# Predictions of a model fitted to DFT for real and hypothetical materials

Compound	Functional	Free energy of segregation to grain boundaries [eV]
Pd in the Ta matrix (T = 550 K)	ML-DFT-r2SCAN	-0.5
O in the Ru matrix (T = 850 K)	ML-DFT-r2SCAN	-1.4
Au in the Ir matrix (T = 500 K)	ML-DFT-r2SCAN	-0.7
Se in Cu at 700 K	ML-DFT-r2SCAN	-0.8
In in the Cu matrix (T = 900 K)	ML-DFT-r2SCAN	-0.5
H in W at 750 K	ML-DFT-r2SCAN	-1.4
C in the W matrix (T = 900 K)	ML-DFT-r2SCAN	-2.8
Li in the Al matrix (T = 550 K)	ML-DFT-r2SCAN	-0.2
Al in the Ru matrix (T = 850 K)	ML-DFT-r2SCAN	-0.4
Mn in the Ag matrix (T = 600 K)	ML-DFT-r2SCAN	0.0
Y in the Au matrix (T = 400 K)	ML-DFT-r2SCAN	-0.5
Pd in the Al matrix (T = 750 K)	ML-DFT-r2SCAN	-0.4
Tc in the Al matrix (T = 400 K)	ML-DFT-r2SCAN	-0.3
Ba in the Al matrix (T = 550 K)	ML-DFT-r2SCAN	-2.2
Ca in the Ta matrix (T = 650 K)	ML-DFT-r2SCAN	-1.2
Re in the Al matrix (T = 450 K)	ML-DFT-r2SCAN	-0.3
V in the Al matrix (T = 800 K)	ML-DFT-r2SCAN	-0.2
Te in the Pd matrix (T = 650 K)	ML-DFT-r2SCAN	-0.5
N in the Mo matrix (T = 400 K)	ML-DFT-r2SCAN	-2.2
Pd in the Rh matrix (T = 800 K)	ML-DFT-r2SCAN	-0.2
Sn in hcp Co at 450 K	ML-DFT-r2SCAN	-0.6
Au in the Al matrix (T = 800 K)	ML-DFT-r2SCAN	-0.4
F in Ti at 800 K	ML-DFT-r2SCAN	-0.2
I in Cu at 750 K	ML-DFT-r2SCAN	-1.3